However they are worded, all statements below give machine-learned estimates of the named method's results, not calculations or measurements. Some random noise has been added.

Question: For one Al atom in place of a host Si atom at the Au/Si(111) interface (remark: an idealized interface), what is the segregation energy (energy change on moving the dopant from inside the semiconductor to its most stable interface site) in ML-r2SCAN? Answer: about -2.3 eV.
The segregation energy (energy change on moving the dopant from inside the semiconductor to its most stable interface site) for the Pt/Si(111) heterointerface hosting C on a host lattice site (remark: an idealized interface), according to ML-r2SCAN, is about -0.31 eV.
Within ML-r2SCAN, the interface segregation energy for the Lu3Si5 (AlB2 type with ordered vacancies)/Si(111) heterointerface hosting Pd at an interstitial site (remark: an idealized interface) comes to -0.6 eV.
Note that the ML-r2SCAN dopant segregation energy (best interface site relative to the semiconductor interior, negative if the interface is preferred) for the Co interstitial sitting between the WNi4 (relaxed from COD 1523560) film and the Ge(111) surface (remark: an idealized interface) is -2.04 eV.
In this work, the dopant segregation energy (positive if the dopant prefers the semiconductor interior to every interface site) for Ti5Ge3 on SiGe(110) with Te at a site normally held by Si at the interface (remark: an idealized interface) at the ML-r2SCAN level is about -1.98 eV.
When B at an interstitial site at the Ge(110) face beneath a layer of Mo3Ge (remark: an idealized interface) is treated with ML-r2SCAN, the dopant segregation energy (best interface site relative to the semiconductor interior, negative if the interface is preferred) is -3.0 eV.
The value we adopt for the ML-r2SCAN interfacial dopant segregation energy of the amorphous Zn0.7Zr0.3O1.3/Si(001) heterointerface hosting an extra Ta atom between lattice sites (remark: an idealized interface; a learned potential made the glass) is -1.3 eV.
ML-r2SCAN segregation energy per dopant atom for an interface between ZrGe2 and Ge(111) containing the O interstitial (remark: an idealized interface): about -3.6 eV.
Estimated bulk-to-interface transfer energy (dopant energy at the best interface site minus that in the semiconductor) for a single Zn interstitial placed at the Y3Si5-on-SiGe(001) interface (remark: an idealized interface) (ML-r2SCAN): about -2.4 eV.
